Estimated by a model fitted to DFT

monoclinic ZrHfO₄ [Pc, monoclinic], (V_{Zr}–Nᵢ) defect complex, ordered alloy
functional: surrogate HSE06
remark: shallow levels aren't counted
transition level above valence band (-1/-2): 2.34 eV

monoclinic HfO₂, (Lu_{Hf}–Oᵢ) defect complex
functional: ML-estimated HSE06
remark: shallow levels aren't counted
transition level above valence band (-1/-3): 2.7 eV